Estimates for ideal, clean interfaces

Crystal & Functional & Remark & Work of separation [J m-2] \\
\hline
Pm$\bar{3}$m YMg(110)/P4/mmm CuAu(101) stack & estimated r2SCAN+rVV10 & - & 2.8 \\
Fm$\bar{3}$m Co(100)/Fm$\bar{3}$m InTe(100) stack & estimated r2SCAN+rVV10 & - & 1.6 \\
P-3m1 Sb2Te(0001) on R-3m Cs2O(0001) & estimated r2SCAN+rVV10 & this method failed a lab check: work of separation & 0.4 \\
P4/mmm TiAl(001)/R$\bar{3}$m GaGeTe(0001) stack & estimated r2SCAN+rVV10 & this method failed a lab check: work of separation & 1.9 \\